ML-r²SCAN+rVV10 predicts that amorphous Mg60Zr35Ni5 oxynitride with 50% N (remark: a learned potential made the glass) has a bond length (mean) of 2.128 Å. ML-r2SCAN predicts that Fe3Mo (Imm2, orthorhombic) has an unscreened intraband plasma energy of 4.71 eV. ML-r2SCAN predicts that Bi2FeY4 (P-3, trigonal) has a minimum plasma energy ħω_p of 1.15 eV. ML-r2SCAN predicts that Ag5Na3F8 (R-3m, rhombohedral) has a m_h* along c of 2.79 m₀.